These calculated values have been blurred a little, so none is exact.

Applied to the complex formed by a La atom occupying a Ca lattice site and a La atom occupying a Ca lattice site in cubic calcium fluoride, approximate DFT-HSE06 gives the Eb for neutral defects (positive if bound) as 0.4 eV.
Using approximate DFT-HSE06, we find that the Eb for neutral defects (positive if bound) for the complex formed by a Si atom occupying an Al lattice site and a Mg atom occupying an Al lattice site in theta-alumina is 6.5 eV.
For the partition energy in Al0.25Ga0.75As relative to GaAs for the Al0.25Ga0.75As/GaAs(001) heterojunction with an interfacial C_As defect (impurity sheet density 1.56×10¹⁴ cm⁻²), the approximate DFT-r2SCAN value is 0.0 eV.
In approximate DFT-r2SCAN, the Ec(In0.25Ga0.75N) - Ec(GaN) associated with the In0.25Ga0.75N/GaN(0001) heterojunction is -0.7 eV.
The minimum energy found with respect to the nearest pair for charge -2 and defect–defect distance 4.7 Å obtained with approximate DFT-r2SCAN for the complex formed by a Zn atom occupying a Ga lattice site and a Si atom occupying an As lattice site in cubic gallium arsenide is -0.38 eV.
With the approximate DFT-HSE06 functional, the ΔEm for 3D migration for interstitial Si diffusion in tetragonal strontium titanate (+4 charge state) works out to about 1.40 eV.
The approximate DFT-HSE06 data give the interface segregation energy E_seg with respect to bulk Ge for Ge on (001) Si with Zn substitution for either Ge or Si at the interface (impurity sheet density 1.69×10¹⁴ cm⁻²) as 0.19 eV.
Question: For ZrO2 with a crystalline Zr3HfC4 overlayer, interfacial oxygen 7 nm⁻² (remark: a learned potential made the glass), what is the work of adhesion Wad for rigid separation in approximate DFT-r2SCAN? Answer: 2.5 J/m^2.
Approximate DFT-HSE06 Eb for neutral defects (positive if bound) for C on Si's site next to interstitial F in diamond cubic Si (Fd-3m): about 1.06 eV.
For the complex formed by a Sn atom occupying an In lattice site and an Al atom occupying a Ga lattice site in InGaZnO4 (IGZO) (P2/m, ordered alloy phase), the Eb for Fermi level in the middle of the gap (positive if bound) at the approximate DFT-HSE06 level of theory is 0.36 eV.
[approximate DFT-HSE06] The Eb for neutral defects (positive if bound) for the complex formed by a Cl interstitial defect and substitutional Sn in diamond cubic silicon is -0.1 eV.
According to approximate DFT-r2SCAN, the formation energy of a vacancy for Ti migration by the vacancy mechanism in Ni (Fm-3m, fcc, on Ni's site, paired with a vacancy of Ni) equals about 1.2 eV.
The predicted Eb for neutral defects (positive if bound) for the complex formed by a N atom occupying an O lattice site and a Ca atom occupying a Hf lattice site in monoclinic hafnium oxide (remark: the host may rearrange around Ca_Hf(0)), using approximate DFT-HSE06, is 2.59 eV.
